ML-r2SCAN gives BaLa4Si3O13 (P63) a r2SCAN high-frequency relative permittivity of 3.59. ML-HSE06 gives Cr(Lu) in LuAlO3 (#11) (remark: further charges may be stable) an ε(0/-) − Ev of 4.14 eV. ML-r2SCAN gives Na4Mn2NbGa3O11 (#139) (remark: without LO-TO splitting) a highest Γ-point phonon frequency of 771 cm⁻¹. ML-r²SCAN+rVV10 gives KNa3C16N12 (#8) (remark: without LO-TO splitting) a highest Γ-point phonon frequency of 2426 cm⁻¹. ML-GW (G0W0 from r²SCAN) gives K3NaSn2O6 (#12) an estimated energy gap of 5.13 eV. ML-r²SCAN+rVV10 with HSE06 band edges predicts that F-43m ZnS(110)/Fd-3m Ge(100) has a valence band offset of ZnS with respect to Ge of -2.02 eV. ML-r2SCAN predicts that a-SiO2 with a crystalline ZrAlC2 overlayer (remark: a learned potential made the glass) has an unrelaxed W_sep of 2.19 J/m^2. ML-r²SCAN+U+rVV10 gives KCe(SO4)2·H2O (#14) a shear modulus of 21.7 GPa. ML-r²SCAN+rVV10 gives amorphous Ta39Zr33Ge28 oxide (remark: a learned potential made the glass) a tensile modulus of 92 GPa. an ML model of the study of a defect (r²SCAN, against HSE06's band edges) predicts that Pt(Mg) in chalcopyrite MgGeAs2 (remark: further charges may be stable) has an E_form (mid-gap Fermi level, growth conditions favoring the defect) of 2.27 eV. ML-r2SCAN predicts that PrRhGe (#62) has a formation enthalpy of -0.93 eV atom⁻¹. ML-r²SCAN+rVV10 with HSE06 band edges predicts that Hg(i) in HgSe (#154) (growth conditions giving the lowest defect formation energy) (remark: further charges may be stable) has an energy of defect formation with the Fermi level at the gap centre of 0.94 eV. an ML model of a dielectric-dependent hybrid + spin-orbit coupling gives β-Al0.75Ga1.25O3/β-Al0.75In0.25GaO3 on β-Al0.25Ga1.75O3(010) (remark: this method failed a lab check) a conduction band offset of β-Al0.75In0.25GaO3 with respect to β-Al0.75Ga1.25O3 of -0.28 eV. ML-r²SCAN+rVV10 gives the (112) surface of HgZnSe2 (P4122) an ionization potential of 5.78 eV. ML-HSE06 gives the (010) surface of Ca2CrO3(PO4) (Cm) (from the bulk band edges) an ionization potential of 6.60 eV. ML-r2SCAN gives a-Al2O3 with a crystalline Hf3WC4 overlayer, with 4.5 O/nm² at the interface (remark: a learned potential made the glass) an unrelaxed W_sep of 2.74 J/m^2. ML-r²SCAN+rVV10 with HSE06 band edges predicts that Os(0001) deposited on orthorhombic perovskite-type LaInO3(100) has an n-type Schottky barrier of 1.58 eV. ML-r²SCAN+U gives CsVBr6 (#166) a valence-band hole effective mass of 1.28 m0. ML-r2SCAN predicts that HgCd4Te4 (#160) has a formation enthalpy of -0.43 eV atom⁻¹. ML-r²SCAN+U gives the (11-1) surface of RbLaF4·2H2O (C2/c) (from the bulk band edges) an ionization potential of 7.68 eV. ML-r2SCAN gives Cs2Al2(Te4O10)(TeO3)2 (#143) a low-frequency dielectric constant of 10.1. ML-r²SCANh gives In12GeO20 (#197) a low-frequency dielectric constant of 14.7. ML-r²SCAN+U predicts that the Ba4FeVO8(100) surface (#65) has an ionization potential of 2.79 eV. ML-r2SCAN predicts that the Ag2Se(110) surface (#224) (from the bulk band edges) has an ionization potential of 5.77 eV.